Estimates from a network trained on simulations for known or invented materials (not first-principles results):

Task: estimate the ML-HSE06 hybrid DFT result for the (112) surface of ThVO3 in Pnma (from the bulk band edges).
Answer: ionization potential 3.80 eV

Task: estimate the ML-HSE06 hybrid DFT result for a (110)-oriented AlBeO$_{4}$Sc surface in No. 122 (from the bulk band edges).
Answer: ionization potential 7.65 eV

Q: What does ML-r2SCAN+rVV10 give for the (101) surface of Ge2As2S7 in P-1 (from the bulk band edges)?
A: The ionization potential is 6.31 eV.

Q: What does ML-r2SCAN meta-GGA give for a (01-11)-oriented B$_{2}$F$_{8}$Mg surface in No. 164 (from the bulk band edges)?
A: The ionization potential is 10.74 eV.

Task: estimate the ML-HSE06 hybrid DFT result for the (010) surface of MgSO4·H2O in C2/c (from the bulk band edges).
Answer: ionization potential 9.08 eV

Q: What does ML-r2SCAN meta-GGA give for a (001)-oriented Al$_{2}$O$_{7}$Si$_{2}$ surface in No. 14 (from the bulk band edges)?
A: The ionization potential is 9.23 eV.

Q: What does ML-r2SCAN meta-GGA give for the (10-10) surface of Ra2Ca4ZnP4H6O20 in P-3m1 (from the bulk band edges)?
A: The ionization potential is 5.87 eV.

Q: What does ML-r2SCAN+U+rVV10 give for a (111)-oriented F$_{5}$V surface in No. 57 (from the bulk band edges)?
A: The ionization potential is 10.76 eV.

Task: estimate the ML-r2SCAN meta-GGA result for a (100)-oriented O3PrSb surface in Pbcm (from the bulk band edges) (remark: 4f levels left out).
Answer: ionization potential 5.52 eV

Q: What does ML-HSE06 hybrid DFT give for a (100)-oriented AsP$_{3}$Si$_{2}$Zn$_{2}$ surface in No. 5 (from the bulk band edges)?
A: The ionization potential is 5.97 eV.

Q: What does ML-HSE06 hybrid DFT give for a (001)-oriented BiS$_{3}$Y surface in No. 11 (from the bulk band edges)?
A: The ionization potential is 6.40 eV.

Q: What does ML-HSE06 hybrid DFT give for the (02-21) surface of Cs2Zr3TiSb2O12 in R3 (from the bulk band edges)?
A: The ionization potential is 6.00 eV.

Q: What does ML-HSE06 hybrid DFT give for a (105)-oriented CsO$_{5}$Sr$_{2}$Ta surface in No. 71 (from the bulk band edges)?
A: The ionization potential is 5.23 eV.

Q: What does ML-r2SCAN+rVV10 give for a (11-20)-oriented Ca$_{3}$LaSb$_{3}$ surface in No. 161 (from the bulk band edges)?
A: The ionization potential is 3.71 eV.

Task: estimate the ML-HSE06 hybrid DFT result for the (11-3) surface of Zn15BeO16 in Cm (from the bulk band edges).
Answer: ionization potential 7.00 eV

Q: What does ML-HSE06 hybrid DFT give for a (210)-oriented BeH$_{4}$NO$_{4}$P surface in No. 33 (from the bulk band edges)?
A: The ionization potential is 7.85 eV.

Q: What does ML-r2SCAN+U give for the (100) surface of Co(BF4)F in C2/c (from the bulk band edges)?
A: The ionization potential is 7.69 eV.

Task: estimate the ML-r2SCAN+rVV10 result for a (101)-oriented GeSe$_{4}$Si surface in No. 12 (from the bulk band edges).
Answer: ionization potential 5.86 eV

Task: estimate the ML-r2SCAN meta-GGA result for a (100)-oriented Ba$_{2}$Si surface in No. 62 (from the bulk band edges).
Answer: ionization potential 1.83 eV

Task: estimate the ML-HSE06 hybrid DFT result for a (001)-oriented Ag$_{3}$F$_{6}$Mg surface in No. 14 (from the bulk band edges).
Answer: ionization potential 7.57 eV

Task: estimate the ML-HSE06 hybrid DFT result for a (001)-oriented AlF$_{5}$Sr surface in No. 19 (from the bulk band edges).
Answer: ionization potential 9.43 eV

Task: estimate the ML-r2SCAN meta-GGA result for a (111)-oriented Cl$_{2}$Pd surface in No. 205 (from the bulk band edges).
Answer: ionization potential 6.79 eV

Q: What does ML-r2SCAN meta-GGA give for a (10-11)-oriented INSr$_{2}$ surface in No. 166 (from the bulk band edges)?
A: The ionization potential is 4.09 eV.

Task: estimate the ML-r2SCAN meta-GGA result for a (120)-oriented Ag$_{2}$GeMgS$_{4}$ surface in No. 31 (from the bulk band edges).
Answer: ionization potential 5.75 eV